# Approximate values from a learned model for materials that may not exist (not first-principles results)

- BaMgSn2Se6 (P-31m), at 300 K: ML-r2SCAN 4ph percentage of the scattering rate of heat-carrying modes 7.3